Surrogate-model predictions

Compound	Space group	System	Method	Remark	Result
2H-AlN	-	aluminum divacancy	surrogate HSE	-	binding energy of the complex (neutral defects, energy cost of separating the pair) 0.84 eV
m-ZrO₂	-	C at the O position neighboring a Na interstitial	surrogate HSE	shallow levels aren't counted	transition level ε(5+/4+) measured down from the CBM 2.5 eV
beta-Ga₂O₃	-	Mo at the Ga position neighboring S at the O position	ML-predicted HSE	shallow levels aren't counted	transition level ε(2+/+) measured down from the CBM 2.21 eV
4H-SiC	-	Co at the C position neighboring a Si vacancy	estimated HSE	shallow levels aren't counted	transition level ε(2+/+) measured from the VBM 0.61 eV
o-HfO₂	Pca2₁	B at the Hf position neighboring F at the O position	surrogate HSE	-	binding energy of the complex (B_Hf× + F_O• → (B_Hf-F_O)•, energy cost of separating the pair) 0.63 eV
ordered Hf₀.₅Zr₀.₅O₂	Pc	In at the Zr position neighboring La at the Zr position, an ordered alloy	ML-estimated HSE	shallow levels aren't counted	transition level ε(0/2-) measured down from the CBM 4.37 eV
InGaZnO4	P2/m	Cd on In's site next to Li on Zn's site, an ordered alloy	ML-estimated HSE	shallow levels aren't counted	transition level ε(-/2-) measured down from the CBM 1.87 eV
wurtzite GaN	P63mc	Hf on Ga's site next to Li on Ga's site	ML-predicted HSE	-	binding energy of the complex (neutral defects, energy cost of separating the pair) 3.36 eV
wurtzite BeO	P6₃mc	V_Be-mediated Nb_Be diffusion, doubly negative	estimated r²SCAN	-	migration barrier 2.48 eV
α-quartz SiO₂	-	As at the Si position neighboring Na at the Si position	ML-predicted HSE	-	binding energy of the complex (neutral defects, energy cost of separating the pair) 4.51 eV
2H-WSe₂	P6₃/mmc	Ta at the W position neighboring Ti at the W position	ML-estimated HSE	shallow levels aren't counted	transition level ε(2-/3-) measured from the VBM 1.17 eV
rock-salt TiN	Fm3̄m	V_N-mediated Fe_N diffusion	estimated r²SCAN	-	migration barrier 3.77 eV
zinc-blende GaP	F4̄3m	Y diffusing interstitially, triply positive	ML-r²SCAN	-	migration barrier 1.67 eV
zinc-blende InP	-	C at the P position neighboring F at the P position	estimated HSE	-	binding energy of the complex (C_P′ + F_P× → (C_P-F_P)′, energy cost of separating the pair) 0.24 eV
sinoite (Si₂N₂O)	-	antisite N on the O sublattice neighboring an O self-interstitial	ML-HSE	-	binding energy of the complex (EF at the CBM, energy cost of separating the pair) -1.05 eV
C	Fd-3m	Ge on C's site next to Na on C's site	surrogate HSE	shallow levels aren't counted	transition level ε(2-/3-) measured from the VBM 5.2 eV
hafnon (HfSiO₄)	-	Mg at the Hf position neighboring an O vacancy	surrogate HSE	-	binding energy of the complex (Mg_Hf′′ + V_O× → (Mg_Hf-V_O)′′, energy cost of separating the pair) 0.08 eV
2H-MoS2	P63/mmc	Ti on Mo's site next to Ti on Mo's site	estimated HSE	-	binding energy of the complex (Ti_Mo′ + Ti_Mo× → (Ti_Mo-Ti_Mo)′, energy cost of separating the pair) 0.29 eV
fcc Al	Fm3̄m	V_Al-mediated Sr_Al diffusion	surrogate r²SCAN	-	migration barrier 1.36 eV
GeO2	P3121	Sb migration by the interstitial mechanism, α-quartz, charge +1	ML-r²SCAN	-	migration barrier 0.78 eV
alpha-Al₂O₃	R3̄c	S at the O position neighboring a Cu interstitial	surrogate HSE	shallow levels aren't counted	transition level ε(4+/3+) measured from the VBM 0.62 eV
fluorite-type CaF₂	Fm3̄m	V_Ca-mediated Ta_Ca diffusion, doubly negative	ML-predicted HSE	-	migration barrier 2.41 eV
bixbyite Y₂O₃	-	K at the Y position neighboring an Y vacancy	ML-predicted HSE	shallow levels aren't counted	transition level ε(4-/5-) measured from the VBM 2.64 eV
hexagonal La₂O₃	-	Sr at the La position neighboring Ti at the La position	ML-HSE	-	binding energy of the complex (Sr_La′ + Ti_La• → (Sr_La-Ti_La)×, energy cost of separating the pair) 0.31 eV
rhombohedral perovskite LaAlO₃	-	Ca at the La position neighboring Ga at the La position	ML-HSE	-	binding energy of the complex (EF at the VBM, energy cost of separating the pair) 0.35 eV
wurtzite ZnO	-	La at the Zn position neighboring P at the O position	ML-predicted HSE	-	binding energy of the complex (La_Zn• + P_O′ → (La_Zn-P_O)×, energy cost of separating the pair) 0.51 eV
cubic Sc₂O₃	Ia3̄	As at the O position neighboring a Li interstitial	ML-HSE	shallow levels aren't counted	transition level ε(4+/2+) measured from the VBM 1.85 eV
diamond cubic Si	Fd-3m	Ag on Si's site next to interstitial Mn	ML-HSE	-	binding energy of the complex (neutral defects, energy cost of separating the pair) 2.03 eV
ZB GaAs	-	Sc at the Ga position neighboring Se at the As position	ML-predicted HSE	-	binding energy of the complex (EF at midgap, energy cost of separating the pair) 0.18 eV
beta-Si3N4	P63/m	C on Si's site next to Zn on Si's site	ML-estimated HSE	-	binding energy of the complex (C_Si• + Zn_Si× → (C_Si-Zn_Si)•, energy cost of separating the pair) 1.11 eV
orthorhombic YF₃	Pnma	B diffusing interstitially, singly negative	surrogate r²SCAN	-	migration barrier 1.06 eV
2H-WS2	P63/mmc	In on W's site next to O on S's site	ML-HSE	-	binding energy of the complex (In_W′ + O_S× → (In_W-O_S)′, energy cost of separating the pair) 0.41 eV